Approximate values from a learned model (not simulated directly):

When amorphous Al0.65Hf0.23Si0.12O0.98N0.46 is calculated with ML-r2SCAN+rVV10 (remark: a learned potential made the glass), the density is 4.99 g/cm³.
When Sc2Si5 [Pmmn] is calculated with ML-r2SCAN, the plasma frequency is 4.82 eV.